Neural-network predictions:

Calculations on 1L-Bi2Se3/Os (0001) with ML-r2SCAN+rVV10 yield an ideal work of separation (unrelaxed) of 2.55 J/m². With ML-r2SCAN+rVV10, we obtain for monolayer ZrSe2 on Co(10-10) an ideal work of separation (unrelaxed) of 1.30 J/m². Calculations on monolayer GaSe on ZrC(100) with ML-r2SCAN+rVV10 yield an ideal work of separation (unrelaxed) of 0.48 J/m². Calculations on 1L-ZrS3/Au (110) with ML-r2SCAN+rVV10 yield an ideal work of separation (unrelaxed) of 0.71 J/m². With ML-r2SCAN+rVV10, we obtain for 1L-PdSe2/MoSi2 (110) an ideal work of separation (unrelaxed) of 2.11 J/m². Calculations on monolayer MoTe2 on Fe(100) with ML-r2SCAN+rVV10 yield an ideal work of separation (unrelaxed) of 1.21 J/m². With ML-r2SCAN+rVV10, we obtain for 1L-BiOI/PdBi2 an ideal work of separation (unrelaxed) of 0.29 J/m². With ML-r2SCAN+rVV10, we obtain for 1L-MoS2/Tl (0001) an ideal work of separation (unrelaxed) of 0.50 J/m². Calculations on 1L-α-In2Se3 (tetrahedral In down)/TiN (100) with ML-r2SCAN+rVV10 yield an ideal work of separation (unrelaxed) of 0.57 J/m². With ML-r2SCAN+rVV10, we obtain for 1L-GeS/Pd (110) an ideal work of separation (unrelaxed) of 3.46 J/m². With ML-r2SCAN+rVV10, we obtain for 1L-MoTe2/Pt3Sn (111) an ideal work of separation (unrelaxed) of 1.14 J/m². With ML-r2SCAN+rVV10, we obtain for 1L-MoSe2/TaN (110) an ideal work of separation (unrelaxed) of 1.43 J/m². Calculations on 1L-BiOI/NiSi2 (111) with ML-r2SCAN+rVV10 yield an ideal work of separation (unrelaxed) of 0.28 J/m². With ML-r2SCAN+rVV10, we obtain for 1L-h-BN/Ru (11-20) an ideal work of separation (unrelaxed) of 1.19 J/m². Calculations on 1L-WSSe (Se side down)/TaC (100) with ML-r2SCAN+rVV10 yield an ideal work of separation (unrelaxed) of 0.54 J/m². Calculations on 1L-SnS/AuAl2 (111) with ML-r2SCAN+rVV10 yield an ideal work of separation (unrelaxed) of 1.16 J/m². With ML-r2SCAN+rVV10, we obtain for 1L-GaTe/Ru (0001) an ideal work of separation (unrelaxed) of 1.37 J/m². With ML-r2SCAN+rVV10, we obtain for monolayer SnS2 on Os(10-10) an ideal work of separation (unrelaxed) of 6.84 J/m². Calculations on 1L-WSi2N4/Ag (110) with ML-r2SCAN+rVV10 yield an ideal work of separation (unrelaxed) of 0.43 J/m². With ML-r2SCAN+rVV10, we obtain for 1L-WSSe (Se side down)/Rh (100) an ideal work of separation (unrelaxed) of 1.38 J/m². Calculations on 1L-SnSe2/MoSi2 (110) with ML-r2SCAN+rVV10 yield an ideal work of separation (unrelaxed) of 2.28 J/m². With ML-r2SCAN+rVV10, we obtain for monolayer PbI2 on Ir(100) an ideal work of separation (unrelaxed) of 1.65 J/m². Calculations on 1L-ZrSe2/PdBi2 with ML-r2SCAN+rVV10 yield an ideal work of separation (unrelaxed) of 0.46 J/m². With ML-r2SCAN+rVV10, we obtain for monolayer PbI2 on TaN(100) an ideal work of separation (unrelaxed) of 1.66 J/m².